Learned estimates of DFT results.

As7Se11Te82 glass / ML-r2SCAN+rVV10 (remark: a learned potential made the glass) / gravimetric density: 5.6 g/cm3
Ta0.83Ti0.17O2.415 glass / ML-r2SCAN+rVV10 (remark: a learned potential made the glass) / gravimetric density: 7.0 g/cm3
Hf0.33Si0.28La0.23Mg0.16O1.725 glass / ML-r2SCAN+rVV10 (remark: a learned potential made the glass) / gravimetric density: 6.0 g/cm3
Se92Sn6Te2 glass / ML-r2SCAN+rVV10 (remark: a learned potential made the glass) / gravimetric density: 4.3 g/cm3
Si0.53B0.26Sr0.21O1.66 glass / ML-r2SCAN+rVV10 (remark: a learned potential made the glass) / gravimetric density: 2.8 g/cm3
Si0.83B0.17OxNy glass (N/(N+O) = 0.29) / ML-r2SCAN+rVV10 (remark: a learned potential made the glass) / gravimetric density: 2.4 g/cm3
Si0.79Li0.21O1.685 glass / ML-r2SCAN+rVV10 (remark: a learned potential made the glass) / gravimetric density: 2.3 g/cm3
Ta0.72Ga0.21Bi0.07O2.22 glass / ML-r2SCAN+rVV10 (remark: a learned potential made the glass) / gravimetric density: 7.2 g/cm3
Ga23Ge13Sb19Se45 glass / ML-r2SCAN+rVV10 (remark: a learned potential made the glass) / gravimetric density: 5.1 g/cm3
Zr0.62Si0.24Y0.07Ta0.07O2 glass / ML-r2SCAN+rVV10 (remark: a learned potential made the glass) / gravimetric density: 4.9 g/cm3
Bi27N24W49 glass / ML-r2SCAN (remark: a learned potential made the glass) / gravimetric density: 12.6 g/cm3
amorphous In69Ba22Bi9 oxide / ML-r2SCAN+rVV10 (remark: a learned potential made the glass) / gravimetric density: 6.6 g/cm3
Si0.6Al0.25Ca0.15OxNy glass (N/(N+O) = 0.15) / ML-r2SCAN+rVV10 (remark: a learned potential made the glass) / gravimetric density: 2.7 g/cm3
Ti0.9Hf0.1O2 glass / ML-r2SCAN+rVV10 (remark: a learned potential made the glass) / gravimetric density: 4.6 g/cm3
amorphous Fe60Mg27Zr8P5 oxide / ML-r2SCAN+rVV10 (remark: a learned potential made the glass) / gravimetric density: 4.5 g/cm3
amorphous Ga30Sn30In27Zn13 oxide / ML-r2SCAN+rVV10 (remark: a learned potential made the glass) / gravimetric density: 6.2 g/cm3
Si0.57Ti0.43O2 glass / ML-r2SCAN+rVV10 (remark: a learned potential made the glass) / gravimetric density: 2.7 g/cm3
amorphous Si84Al10Zr6 oxynitride with 93% N / ML-r2SCAN+rVV10 (remark: a learned potential made the glass) / gravimetric density: 3.2 g/cm3
Al19Mo62Ni11Zr8 glass / ML-r2SCAN (remark: a learned potential made the glass) / gravimetric density: 8.3 g/cm3
Ti0.52Te0.48O2 glass / ML-r2SCAN+rVV10 (remark: a learned potential made the glass) / gravimetric density: 4.7 g/cm3
Ta0.83Ca0.17OxNy glass (N/(N+O) = 0.59) / ML-r2SCAN+rVV10 (remark: a learned potential made the glass) / gravimetric density: 8.2 g/cm3
Si0.69Al0.2Ba0.07Y0.04O1.81 glass / ML-r2SCAN+rVV10 (remark: a learned potential made the glass) / gravimetric density: 2.7 g/cm3
Ge50Sb24Se26 glass / ML-r2SCAN+rVV10 (remark: a learned potential made the glass) / gravimetric density: 5.3 g/cm3
Al0.8Si0.15Hf0.05O1.6 glass / ML-r2SCAN+rVV10 (remark: a learned potential made the glass) / gravimetric density: 3.5 g/cm3
amorphous Zn35Al22B22Zr21 oxide / ML-r2SCAN+rVV10 (remark: a learned potential made the glass) / gravimetric density: 4.3 g/cm3
amorphous Ta62Al22Bi12Ti4 oxide / ML-r2SCAN+rVV10 (remark: a learned potential made the glass) / gravimetric density: 6.9 g/cm3
In0.8Si0.14Mg0.06O1.54 glass / ML-r2SCAN+rVV10 (remark: a learned potential made the glass) / gravimetric density: 6.1 g/cm3
Zr0.55Si0.4Ta0.05OxNy glass (N/(N+O) = 0.42) / ML-r2SCAN+rVV10 (remark: a learned potential made the glass) / gravimetric density: 4.8 g/cm3
amorphous Ti88B12 oxide / ML-r2SCAN+rVV10 (remark: a learned potential made the glass) / gravimetric density: 3.7 g/cm3
Ti0.82Hf0.18OxNy glass (N/(N+O) = 0.25) / ML-r2SCAN+rVV10 (remark: a learned potential made the glass) / gravimetric density: 5.3 g/cm3
Si0.79Bi0.21OxNy glass (N/(N+O) = 0.14) / ML-r2SCAN+rVV10 (remark: a learned potential made the glass) / gravimetric density: 3.7 g/cm3
Ga0.66Si0.18In0.16O1.59 glass / ML-r2SCAN+rVV10 (remark: a learned potential made the glass) / gravimetric density: 4.9 g/cm3